compound, space group, case, functional, remark, transition level above valence band (+1/0) [eV]
Sn3GeO8, Immm, Sb on Sn's site, ML-DD-RSH-CAM, further charges may be stable, 4.1